These calculated values have been blurred a little, so none is exact.

With approximate r2SCAN+rVV10 with HSE06 band edges, the p-type SBH for ScAl3N4 (010) (Cm) [wurtzite (11-20)] with a ScSi (111) (Cmcm) overlayer (remark: this method failed a lab check: a barrier's change between two metals on one substrate) is 3.02 eV.
Approximate r2SCAN with HSE06 band edges p-type SBH for the Ti3Cu4/Ge (001) contact (remark: this method failed its lab check): -0.03 eV.
The entry for the AuMo–amorphous SiO2 interface (remark: a learned potential made the glass; doubtful) records the approximate r2SCAN with HSE06 band edges p-type SBH as 4.90 eV.
Result for SrY2O4 (001) (Pnma) with a Mo3Ga (110) (Pm-3n) overlayer (remark: this method failed a lab check: a barrier's change between two metals on one substrate), approximate r2SCAN+rVV10 with HSE06 band edges level, p-type SBH: about 4.43 eV.
Note that the approximate r2SCAN with HSE06 band edges p-type SBH for the V2H/AlN (0001) contact (remark: this method failed its lab check) is 3.74 eV.
Going by approximate r2SCAN with HSE06 band edges, the p-type SBH for the Ti2Pd3/AlN (10-10) contact (remark: this method failed its lab check) should be 3.12 eV.
For the In/GaSb (110) contact (remark: this method failed a lab check: a barrier's change between two contacts on one III–V crystal; this method failed a lab check: a barrier's change between two nitrides or other such compounds on Si or Ge), we find the approximate r2SCAN with HSE06 band edges p-type SBH to be -0.1 eV.
The value we adopt for the approximate r2SCAN with HSE06 band edges p-type SBH of AlTa on amorphous ZrO2 (remark: a learned potential made the glass; doubtful) is about 4.0 eV.
For a system consisting of TiO2 (101) (I4_1/amd) with an Ag (111) (Fm-3m) overlayer (remark: this method failed a lab check: a barrier's change between two metals on one substrate), the approximate r2SCAN+rVV10 with HSE06 band edges p-type SBH is 3.47 eV.
